Estimates, from a fitted model

# ML-estimated lattice parameter a [Angstrom]; ML-estimated Debye temperature [K]; ML-estimated average volume per atom [Å^3]
Mo0.94Fe0.06O2 (space group P41212), 5.32 532 11.06
Ti0.023Cr1.9019Mn0.1001Se3 (space group R-3), 7.5 277 19.84
Lu2Rh2Pb (space group P4/mbm), 7.5 198 20.3
PrGa2C2 (space group P4/mbm), 4.11 421 14.71
Nd(SiH)2 (space group P4/mbm), 5.22 436 14.25
Cr3MnN (space group Pm-3m), 3.72 509 11.18
Rb0.04Cs1.96PdC2 (space group P-3m1), 5.69 161 29.2
TbFeAsS (space group P4/nmm), 3.89 304 18.64